Approximate values from a learned model for materials that may not exist (not simulated directly)

* orthorhombic Pd2 Si2 Zr1 (Cmc21): ML-DFT (r2SCAN) density 7.61 g/cm³